Machine-learning estimates, not calculations

Crystal	Theory	Work of separation [J/m²]
TeO2(100) [P4_12_12] with a Na2S(111) [Fm-3m] overlayer	ML-r2SCAN+rVV10	1.07